Surrogate-model predictions

DyH2 (110) on a Mo3Te4 (01-12) substrate by ML-r2SCAN+rVV10 → work of separation 1.29 J/m²
TiAlN2 (001) [rock salt (100)] on a MgBe2N2 (10-11) substrate by ML-r2SCAN+rVV10 (remark: this method failed a lab check: work of separation) → work of separation 2.09 J/m²
Nb3Pt (100) on a Ca (110) substrate by ML-r2SCAN+rVV10 → work of separation 2.33 J/m²
CaSe (100) on an Al4C3 (0001) substrate by ML-r2SCAN+rVV10 → work of separation 0.52 J/m²
Nb3Te (110) on a TmAu (110) substrate by ML-r2SCAN+rVV10 → work of separation 3 J/m²
I4/m Nb5Te4(100) on Pm-3m Sc3InN(110) by ML-r2SCAN+rVV10 → work of separation 1.08 J/m²
Nd (0001) on a Bi (0001) substrate by ML-r2SCAN+rVV10 → work of separation 1.62 J/m²
P63/mmc PtSn(10-11) on P4/nmm SrHCl(001) by ML-r2SCAN+rVV10 (remark: this method failed a lab check: work of separation) → work of separation 0.48 J/m²